Formula; Symmetry; Theory; Mean linear CTE at 300 K [ppm/°C]
Ni3AgSi4; P21/m; ML-r2SCAN meta-GGA; 11.0
triclinic NaV3S6; No. 2; ML-r2SCAN meta-GGA; 20.7
monoclinic CdTe2; No. 12; ML-r2SCAN+rVV10; 16.0
orthorhombic Ba2Ga3Si; No. 69; ML-r2SCAN meta-GGA; 13.8